ML-r2SCAN+SOC predicts that Na₆HfSe₅ (sodium hafnium selenide) in I4mm has a conduction-electron spin splitting of 0 meV.
ML-r2SCAN+SOC predicts that W₁₆H₁₂Cl₂BeN₄O₂ in P1̄ has a conduction-electron spin splitting of 0 meV.
ML-r2SCAN+SOC predicts that PbSnF₆ (lead tin fluoride) in R3̄ has a conduction-electron spin splitting of 0 meV.
ML-r2SCAN+SOC predicts that C₉H₂₅ZrOPbSi₂ in P1̄ has a conduction-electron spin splitting of 0 meV.
ML-r2SCAN+SOC predicts that C₁₈H₂₈F₆O₆Ti in P1̄ has a conduction-electron spin splitting of 0 meV.
ML-r2SCAN+SOC predicts that O₂₆H₃₄N₄ in P1̄ has a conduction-electron spin splitting of 0 meV.
ML-r2SCAN+SOC gives RbKCO₃ in C2/c a conduction-electron spin splitting of 0 meV.
ML-r2SCAN+SOC gives Y₄Sc₃In₃N₁₀ (yttrium scandium indium nitride) in R3m a conduction-electron spin splitting of 0 meV.
ML-r2SCAN+SOC gives C₈H₂₄AsAlSi₂ in P1̄ a conduction-electron spin splitting of 0 meV.
ML-r2SCAN+SOC gives Ta₁₀H₁₀BrF₆N₂P in P2₁/c a conduction-electron spin splitting of 0 meV.
ML-r2SCAN+SOC gives Na2La2PtO6 in C2 a conduction-electron spin splitting of 9 meV.
ML-r2SCAN+SOC predicts that Sr₆CuNi₄O₁₅ (strontium copper nickel oxide) in P1 has a conduction-electron spin splitting of 0 meV.
ML-r2SCAN+SOC predicts that ZnBe₂S₃ (zinc beryllium sulfide) in Cc has a conduction-electron spin splitting of 0 meV.
ML-r2SCAN+SOC predicts that LiScSi₂O₆ clinopyroxene in P2₁/c has a conduction-electron spin splitting of 0 meV.
ML-r2SCAN+SOC predicts that Rb₃AsSe₄ in Pnma has a conduction-electron spin splitting of 0 meV.
ML-r2SCAN+SOC predicts that Rb₂N₂Se in C2/c has a conduction-electron spin splitting of 0 meV.